At the ML-HSE06 with spin–orbit coupling level, In0.1875Ga0.8125As0.0625Sb0.9375/AlGaSb (25% Al) on GaAs0.25Sb0.75(001) (remark: this method failed a lab check) shows a CBO (second layer − the first layer) of 0.34 eV.
According to ML-HSE06 with spin–orbit coupling, Al0.6875Ga0.3125P0.25Sb0.75/In0.5Al0.5As on InP(001) (remark: this method failed a lab check) has a CBO (second layer − the first layer) of -0.42 eV.